Calculated results with some random noise added

Crystal; Space group; Case; Method; +2/+1 level, VBM-referenced [eV]
monoclinic ZrO2; P21/c; F_O-V_O complex; approximate HSE06; 3.85